Machine-learning estimates for real and hypothetical materials (not calculations):

Compound & Symmetry & Method & Electronic contribution to the dielectric constant \\
\hline
Na2NiSeS & Cmc21 & ML-r2SCAN and r2SCAN+rVV10 & 6.03 \\